Machine-learning estimates, not calculations

{"compound": "cubic LaH2(111)/tetragonal Ti4O5(100) interface", "method": "ML-estimated r²SCAN+rVV10", "W_sep [J/m²]": 2.3}
{"compound": "hexagonal Zr(0001)/hexagonal LaSeF(0001) interface", "method": "ML-estimated r²SCAN+rVV10", "remark": "this method failed a lab check: work of separation", "W_sep [J/m²]": 1.2}
{"compound": "β-BaO2H2(001)/cubic BaF2(111) interface", "method": "ML-estimated r²SCAN+rVV10", "W_sep [J/m²]": 0.6}
{"compound": "P63/mmc Zr(0001) on Pm-3m KTaO3(110)", "method": "ML-estimated r²SCAN+rVV10", "remark": "this method failed a lab check: work of separation", "W_sep [J/m²]": 2.4}
{"compound": "cubic Mo3Ge(111)/orthorhombic InS(101) interface", "method": "ML-estimated r²SCAN+rVV10", "remark": "this method failed a lab check: work of separation", "W_sep [J/m²]": 2.5}
{"compound": "pyrochlore Bi2Ru2O7(100)/tetragonal ZrS(001) interface", "method": "ML-estimated r²SCAN+rVV10", "W_sep [J/m²]": 1.7}
{"compound": "hexagonal Li3P(10-10)/hexagonal Li3As(10-10) interface", "method": "ML-estimated r²SCAN+rVV10", "W_sep [J/m²]": 1.3}
{"compound": "cubic VN(100)/tetragonal Ti3Ge(110) interface", "method": "ML-estimated r²SCAN+rVV10", "W_sep [J/m²]": 2.7}
{"compound": "hexagonal Mg(10-11)/tetragonal Nb5Te4(110) interface", "method": "ML-estimated r²SCAN+rVV10", "W_sep [J/m²]": 0.9}
{"compound": "3C-Ag(100)/GdFeO3-type SrRuO3(100) interface", "method": "ML-estimated r²SCAN+rVV10", "W_sep [J/m²]": 1.3}
{"compound": "tetragonal Cu2CdGeSe4(001)/cubic BaZrO3(100) interface", "method": "ML-estimated r²SCAN+rVV10", "W_sep [J/m²]": 0.8}
{"compound": "Fm-3m Li3Sb(100) on P42/mnm ZnSb2O6(100)", "method": "ML-estimated r²SCAN+rVV10", "W_sep [J/m²]": 2}
{"compound": "MgCu2-type YNi2(110)/tetragonal MoO2(001) interface", "method": "ML-estimated r²SCAN+rVV10", "W_sep [J/m²]": 2.9}
{"compound": "Cmc21 MoP2(010) on P63/mmc Zn(0001)", "method": "ML-estimated r²SCAN+rVV10", "W_sep [J/m²]": 1}
{"compound": "B2 PrCd(110)/orthorhombic YSi(111) interface", "method": "ML-estimated r²SCAN+rVV10", "W_sep [J/m²]": 1.9}
{"compound": "cubic ZnTe(110)/orthorhombic SrZnO2(001) interface", "method": "ML-estimated r²SCAN+rVV10", "W_sep [J/m²]": 1.2}
{"compound": "tetragonal BAsO4(100)/tetragonal AgYTe2(101) interface", "method": "ML-estimated r²SCAN+rVV10", "W_sep [J/m²]": 0.9}
{"compound": "NaCl-type ThP(100)/hexagonal YSi2(11-20) interface", "method": "ML-estimated r²SCAN+rVV10", "W_sep [J/m²]": 1.4}
{"compound": "tetragonal Ga2Te5(100)/trigonal SrMg2As2(10-11) interface", "method": "ML-estimated r²SCAN+rVV10", "W_sep [J/m²]": 0.4}
{"compound": "cubic antiperovskite Na3OCl(110)/hexagonal GaS(0001) interface", "method": "ML-estimated r²SCAN+rVV10", "W_sep [J/m²]": 0.3}
{"compound": "Pm-3m ScPt3(100) on P63/mmc VP(10-10)", "method": "ML-estimated r²SCAN+rVV10", "W_sep [J/m²]": 3.4}
{"compound": "P42/nmc Nb4O5(201) on R-3m PtTe(0001)", "method": "ML-estimated r²SCAN+rVV10", "W_sep [J/m²]": 1.1}
{"compound": "orthorhombic BaPd(010)/tetragonal LaCuOS(001) interface", "method": "ML-estimated r²SCAN+rVV10", "remark": "this method failed a lab check: work of separation", "W_sep [J/m²]": 1.7}
{"compound": "Cu(001) on La2O3(0001) (A-type sesquioxide structure)", "method": "ML-estimated r²SCAN+rVV10", "remark": "this method failed a lab check: a work of adhesion's change between two substrates", "W_sep [J/m²]": 1}